1. SrCl$_{2}$O$_{4}$ (space group #227): ML-r2SCAN zero-point energy 62 meV per atom
2. YWN$_{3}$ (space group #11): ML-r2SCAN zero-point energy 73 meV per atom
3. WSiO$_{4}$ (space group #2): ML-r2SCAN zero-point energy 88 meV per atom
4. Ag2YInS4 (space group I-4): ML-r2SCAN zero-point energy 31 meV per atom
5. Y$_{6}$TcO$_{12}$ (space group #148): ML-r2SCAN zero-point energy 62 meV per atom
6. B$_{2}$Mn$_{2}$O$_{7}$ (space group #173): ML-r2SCAN+U zero-point energy 104 meV per atom
7. YCdAsO (space group P4/nmm): ML-r2SCAN zero-point energy 37 meV per atom
8. ScBi$_{2}$Rh$_{2}$F$_{15}$ (space group #8): ML-r2SCAN zero-point energy 50 meV per atom